Crystal & Symmetry & Theory & Remark & Result \\
\hline
K8Th4Se9O3 & I41md & ML-r²SCAN+rVV10 & - & V/N 29 Å³ per atom \\
Hf3Ga15Ni2Pd4 & I4/mmm & ML-r2SCAN meta-GGA & - & v_t 2.5 km s⁻¹ \\
Lu2ScSbO7 & P-1 & ML-r2SCAN meta-GGA & - & highest infrared-active longitudinal optical mode frequency 779 1/cm \\
amorphous Fe67Co27B6 & - & ML-r2SCAN meta-GGA & a learned potential made the glass & mean nearest-neighbour bond distance 2.54 Å \\
CuTa2Te6 & C2/m & ML-r²SCAN+rVV10 & - & spectral width of the hyperbolic regime 0.00 eV \\
TiAlN2(001) [P4/mmm] [rock salt (100)] deposited on GaS(0001) [P6_3/mmc] & - & ML-r²SCAN+rVV10 with HSE06 band edges & this method failed a lab check & p-type Schottky barrier 1.8 eV \\
Ba5Mg2In5Ni6 & Pm-3m & ML-r2SCAN meta-GGA & - & interband ε_2 at 1 eV 26 \\
Ca5N2Se2 & C2/m & ML-r²SCAN+rVV10 & - & widest phononic band gap 3 1/cm \\
KSbSi3O9 & P-6c2 & ML-r²SCAN shifted to the HSE06 gap & - & n(E ⊥ c) at 589 nm 1.6 \\
CaBa(CO3)2 & R-3 & ML-r²SCAN+U & - & isochoric specific heat capacity (298 K) 0.54 J/(g K) \\
CrPd4Au & Pmmm & ML-r2SCAN meta-GGA & - & absorptive part ε_2 of the interband dielectric function averaged from 800 to 2500 nm 52 \\
Al2Si3HgO10 & Pca2_1 & ML-r2SCAN meta-GGA & - & θ_Debye 385 K \\